Estimates from a network trained on simulations for possibly hypothetical materials (not calculations):

ML-r2SCAN on a learned potential's paths run on La2MnO6 (C2/c), La migration by the vacancy mechanism, charge: 1, path: the easiest finished: diffusion energy barrier = 1.8 eV
ML-HSE06 on a learned potential's paths run on strontium gallate (SrGa2O4) (P21, No. 4), oxygen vacancy diffusion, ion charge: -2, path: the easiest finished: diffusion energy barrier = 0.7 eV
ML-HSE06 on a learned potential's paths run on AuCaS (Pnma), Au migration by the interstitial mechanism, charge: 1, path: the easiest finished: diffusion energy barrier = 0.3 eV
ML-r2SCAN on a learned potential's paths run on Co3Pt (Pm-3m), Co migration by the interstitial mechanism, path: the easiest finished: diffusion energy barrier = 0.3 eV
ML-r2SCAN on a learned potential's paths run on Sc4ZrY2Si2S6 (Cm, No. 8), yttrium vacancy diffusion, path: the easiest finished: diffusion energy barrier = 2.3 eV
ML-r2SCAN on a learned potential's paths run on CrCaC (P4/nmm, No. 129), chromium vacancy diffusion, path: the easiest finished: diffusion energy barrier = 2.0 eV
ML-HSE06 on a learned potential's paths run on calcium magnesium tungstate (Ca2MgWO6) (P21/c, No. 14), oxygen vacancy diffusion, ion charge: -2, path: the easiest finished: diffusion energy barrier = 1.3 eV
ML-r2SCAN on a learned potential's paths run on MnCsHP3O10 (C2, No. 5), hydrogen vacancy diffusion, ion charge: 3, path: the easiest finished: diffusion energy barrier = 1.3 eV
ML-r2SCAN+U on a learned potential's paths run on Co3Ga4P6O24 (P-1, No. 2), gallium vacancy diffusion, ion charge: 2, path: the easiest finished: diffusion energy barrier = 2.1 eV
ML-r2SCAN on a learned potential's paths run on CaSnO3 (Imma), Ca migration by the vacancy mechanism, charge: 2, path: the easiest finished: diffusion energy barrier = 2.6 eV
ML-r2SCAN+rVV10 on a learned potential's paths run on GaInK4S22 (P-6m2, No. 187), S_{i} migration, path: the easiest finished: diffusion energy barrier = 0.7 eV
ML-r2SCAN+rVV10 on a learned potential's paths run on scandium (Sc) (P63/mmc, No. 194), scandium vacancy diffusion, path: the easiest finished: diffusion energy barrier = 0.6 eV
ML-r2SCAN on a learned potential's paths run on CaAl4Sb4O17 (P-1), Ca migration by the vacancy mechanism, charge: 2, path: the easiest finished: diffusion energy barrier = 3.4 eV
ML-r2SCAN on a learned potential's paths run on RuMn3C (P-4m2, No. 115), C_{i} migration, path: the easiest finished: diffusion energy barrier = 1.2 eV
ML-r2SCAN on a learned potential's paths run on BaPtSn (P213), Sn migration by the vacancy mechanism, path: the easiest finished: diffusion energy barrier = 1.6 eV
ML-r2SCAN+rVV10 on a learned potential's paths run on ordered Hg0.25Mg0.75Te (P-43m, No. 215), magnesium vacancy diffusion, ion charge: 2, path: the easiest finished: diffusion energy barrier = 0.8 eV
ML-HSE06 on a learned potential's paths run on ZnSi3P2 (I-4m2), Zn migration by the interstitial mechanism, charge: 3, path: the easiest finished: diffusion energy barrier = 0.3 eV
ML-r2SCAN+U on a learned potential's paths run on Al2SnO4 (Pnma), Al migration by the vacancy mechanism, charge: 2, path: the easiest finished: diffusion energy barrier = 1.8 eV
ML-HSE06 on a learned potential's paths run on NiMg7Se8 (P4/mmm, No. 123), magnesium vacancy diffusion, ion charge: 2, path: the easiest finished: diffusion energy barrier = 1.1 eV
ML-HSE06 on a learned potential's paths run on Mg2Nb2O7 (Cmc21), Mg migration by the vacancy mechanism, charge: 2, path: the easiest finished: diffusion energy barrier = 1.5 eV
ML-r2SCAN on a learned potential's paths run on Sn3S4 (P63/m, No. 176), S_{i} migration, path: the easiest finished: diffusion energy barrier = 0.7 eV
ML-r2SCAN+rVV10 on a learned potential's paths run on Ga4Sb3As (P-43m), Ga migration by the vacancy mechanism, charge: 3, path: the easiest finished: diffusion energy barrier = 1.6 eV
ML-r2SCAN on a learned potential's paths run on MnTaBe2O6 (R3, No. 146), Be_{i} migration, ion charge: 1, path: the easiest finished: diffusion energy barrier = 1.1 eV
ML-r2SCAN on a learned potential's paths run on Nb5FeO14 (P1, No. 1), oxygen vacancy diffusion, ion charge: -2, path: the easiest finished: diffusion energy barrier = 1.0 eV
ML-r2SCAN on a learned potential's paths run on Ir2Ag2O7 (Fd-3m, No. 227), oxygen vacancy diffusion, path: the easiest finished: diffusion energy barrier = 1.2 eV
ML-r2SCAN on a learned potential's paths run on aluminium orthophosphate (AlPO4) (I-4, No. 82), aluminum vacancy diffusion, ion charge: 2, path: the easiest finished: diffusion energy barrier = 1.8 eV
ML-r2SCAN on a learned potential's paths run on InMgHo3S7 (P41, No. 76), magnesium vacancy diffusion, ion charge: 2, path: the easiest finished: diffusion energy barrier = 1.4 eV
ML-r2SCAN on a learned potential's paths run on Sn5Y8Sb (I-4, No. 82), Y_{i} migration, path: the easiest finished: diffusion energy barrier = 0.9 eV
ML-r2SCAN+rVV10 on a learned potential's paths run on RuBa12N5 (C2/m, No. 12), Ba_{i} migration, path: the easiest finished: diffusion energy barrier = 0.5 eV
ML-r2SCAN on a learned potential's paths run on RhCoTi2 (P4/mmm, No. 123), rhodium vacancy diffusion, path: the easiest finished: diffusion energy barrier = 2.0 eV
ML-r2SCAN on a learned potential's paths run on CuZrP (P-62m, No. 189), zirconium vacancy diffusion, path: the easiest finished: diffusion energy barrier = 2.9 eV
ML-r2SCAN on a learned potential's paths run on lanthanum monotelluride (LaTe) (Fm-3m, No. 225), tellurium vacancy diffusion, path: the easiest finished: diffusion energy barrier = 1.9 eV